Machine-learning estimates, not calculations

{"formula": "tetragonal NbP(001)/orthorhombic ZnSiN2(010) junction", "xc": "ML-predicted r²SCAN+rVV10", "remark": "this method failed a lab check: work of separation", "work of separation (WoS) [J/m2]": 3.21}
{"formula": "Fd-3m LaPt2(110) on Pnma LaAsTe(001)", "xc": "ML-predicted r²SCAN+rVV10", "remark": "this method failed a lab check: work of separation", "work of separation (WoS) [J/m2]": 1.96}
{"formula": "B2 TbMg(100)/cubic HfW2(111) junction", "xc": "ML-predicted r²SCAN+rVV10", "work of separation (WoS) [J/m2]": 3.71}
{"formula": "bcc Mo(111)/rhombohedral CdCl2(0001) junction", "xc": "ML-predicted r²SCAN+rVV10", "remark": "this method failed a lab check: work of separation", "work of separation (WoS) [J/m2]": 0.61}
{"formula": "fcc Cu(110)/rhombohedral BaNiF6(10-10) junction", "xc": "ML-predicted r²SCAN+rVV10", "remark": "this method failed a lab check: work of separation", "work of separation (WoS) [J/m2]": 1.4}
{"formula": "rock-salt ErAs(100)/hexagonal Tc(10-10) junction", "xc": "ML-predicted r²SCAN+rVV10", "work of separation (WoS) [J/m2]": 2.69}
{"formula": "monoclinic Co2Al9(101)/orthorhombic YGe3(021) junction", "xc": "ML-predicted r²SCAN+rVV10", "work of separation (WoS) [J/m2]": 2.39}
{"formula": "rutile-type GeO2(110)/Hf(0001) interface", "xc": "ML-predicted r²SCAN+rVV10", "remark": "this method failed a lab check: a work of adhesion's change between two substrates", "interfacial cleavage energy [J/m2]": 3.16}
{"formula": "rhombohedral AlF3(10-11)/SiO2(101) (I-42d) junction", "xc": "ML-predicted r²SCAN+rVV10", "work of separation (WoS) [J/m2]": 2.18}
{"formula": "cubic TbHg(100)/tetragonal BiOF(001) junction", "xc": "ML-predicted r²SCAN+rVV10", "remark": "this method failed a lab check: work of separation", "work of separation (WoS) [J/m2]": 2.4}
{"formula": "tetragonal Hf3Te2(001)/monoclinic Sb2AsS2(20-1) junction", "xc": "ML-predicted r²SCAN+rVV10", "remark": "this method failed a lab check: work of separation", "work of separation (WoS) [J/m2]": 0.35}
{"formula": "bcc Ta(110)/trigonal CaCd2Sb2(01-11) junction", "xc": "ML-predicted r²SCAN+rVV10", "remark": "this method failed a lab check: work of separation", "work of separation (WoS) [J/m2]": 2.21}
{"formula": "NiAl(110) on GeO2(110) (rutile structure)", "xc": "ML-predicted r²SCAN+rVV10", "remark": "this method failed a lab check: a work of adhesion's change between two substrates", "interfacial cleavage energy [J/m2]": 1.43}
{"formula": "Pm-3m PrB6(111) on P-3m1 ZrSe2(0001)", "xc": "ML-predicted r²SCAN+rVV10", "remark": "this method failed a lab check: work of separation", "work of separation (WoS) [J/m2]": 0.47}
{"formula": "α-MoB(001)/ZrSi2-type HfGe2(021) junction", "xc": "ML-predicted r²SCAN+rVV10", "work of separation (WoS) [J/m2]": 2.47}
{"formula": "hexagonal NdGa2(0001)/β-BaB2O4(11-20) junction", "xc": "ML-predicted r²SCAN+rVV10", "remark": "this method failed a lab check: work of separation", "work of separation (WoS) [J/m2]": 1.19}